compound  space group  system  theory  remark  result
monoclinic diphosphorus trisulfide (P2S3)  P2_1/c  temperature: 300  ML-r2SCAN+rVV10  -  direction-averaged phonon thermal conductivity of the isotopically pure crystal at 300 K from the Boltzmann transport equation with r2SCAN 4.4 W/mK
cubic K2CuAlF6  Fm-3m  -  ML-r2SCAN+rVV10  -  hole mass 10.9 mₑ
amorphous Si0.97Ti0.03OxNy (N/(N+O) = 0.05)  -  -  ML-r²SCAN  a learned potential made the glass  formation energy per atom -2.81 eV per atom
tetragonal In2CaZn  P4/mmm  Ca–In antisite pair, charge: 0  ML-r²SCAN  -  swap energy ΔE_swap for two nearby atoms 1.11 eV